ML estimates for real and hypothetical materials (not calculations).

[ML-r2SCAN+rVV10] Rb2PaNp2Se6 (space group C2): m_dh* = 12.7 m₀
[ML-DFT (r2SCAN)] H10MgNp2Rb2 (space group P-1): m_dh* = 12.7 m₀